Learned estimates of DFT results for known or invented materials.

K3I2Cl in P-3m1 was studied in ML-r²SCAN+rVV10, where its electron effective mass equals 0.38 m_0.

Within ML-r²SCAN+rVV10 with HSE06 band edges, CuPd(110) on MgTiO3(10−14) (ilmenite structure) is found to have an n-type SBH of 1.49 eV.

Within ML-DFT (r2SCAN), a crystalline W3AlN4/amorphous Al2O3 gate stack (remark: a learned potential made the glass) is found to have a work of adhesion W_ad for rigid separation of 1.80 J/m2.

Within ML-DFT (r2SCAN), a-Cu18Ta11Zr71 (remark: a learned potential made the glass) is found to have an energy of formation ΔE_f of 0.09 eV per atom.

Within ML-DFT (r2SCAN), amorphous Sn92In8 oxide (remark: a learned potential made the glass) is found to have a DC dielectric constant of 14.8.

Within ML-r²SCAN+rVV10, non-crystalline Hf0.73B0.27OxNy (N/(N+O) = 0.27) (remark: a learned potential made the glass) is found to have an energy of formation ΔE_f of -2.87 eV per atom.

Within ML-DFT (r2SCAN), the Be2Rh3Er (031) surface in Imma is found to have a WF of 4.28 eV.

Within an ML model of a dielectric-dependent hybrid + spin-orbit coupling, the AgNb0.25Ta0.75O3/Sr0.5Ba0.5TiO3 heterojunction, coherently strained to (001)-oriented K0.5Ag0.5SbO3 (remark: this method failed a lab check) is found to have a valence-band edge of AgTa0.75Nb0.25O3 above that of Ba0.5Sr0.5TiO3 of 0.34 eV.

Within ML-r²SCAN with HSE06 band edges, a tellurium-on-selenium antisite defect in YRbTeSe in R3m (in the growth that favours it most) (remark: further charges may be stable) is found to have a formation energy for E_F in the middle of the band gap of -0.01 eV.

AgNiLa2 in P63/m was studied in ML-r²SCAN, from the Fermi surface, where its average Drude plasma frequency equals 2.74 eV.

Within ML-r²SCAN+rVV10, 1L-PdSe2 on a Ru(10-10) electrode is found to have a work of adhesion W_adh for rigid separation of 4.60 J/m2.

the rocksalt nickel oxide (110) surface (from the bulk band edges) was studied in ML-r²SCAN+U, where its ionisation energy equals 5.76 eV.

Within ML-DFT (r2SCAN), AgIn(SeO4)2 in C2/m (remark: without LO-TO splitting) is found to have a highest optical phonon frequency at Γ of 952 cm⁻¹.

Within ML-r²SCAN+rVV10 with HSE06 band edges, P-3m1 Ti2O(0001) on Pna21 ZnSiN2(100) (remark: this method failed a lab check) is found to have an n-type SBH of 1.87 eV.

Within ML-DFT (r2SCAN), Sn3Rh4La2Sb in P-4m2 is found to have a predicted VBM–CBM gap of 0.00 eV.

Within ML-DFT (r2SCAN), CaB2TeO6 in I-4 is found to have a bulk elastic modulus of 105 GPa.

Within ML-DFT (r2SCAN), RuInSbO6 in P42nm (at 300 K) is found to have a κ_L (isotopically pure) of 25.5 W/(m K).

Ba8HfZrN8 in P-1 was studied in ML-DFT (r2SCAN), where its ΔH_f equals -1.01 eV per atom.

Within ML-DFT (r2SCAN), PdSn on AlSb(001) is found to have an areal energy density of the interface of 0.46 J/m2.

Within ML-hybrid DFT (HSE06), Gd11Al20SbO48 in F222 is found to have an optical dielectric constant of 3.59.

Within an ML model of a learned potential, amorphous Si42Mg35Ta15Al8 oxide is found to have a ρ of 3.58 g/cm³.

Within ML-r²SCAN+rVV10, Cs4IO5 in I4 is found to have a bulk elastic modulus of 27.9 GPa.

Within ML-r²SCAN+rVV10, Zn12SiGe3O4 in P1 is found to have a G of 27.8 GPa.

GaHgCsSe3 in C2/c was studied in ML-DFT (r2SCAN), where its electronic part of the relative permittivity at the r²SCAN level equals 5.72.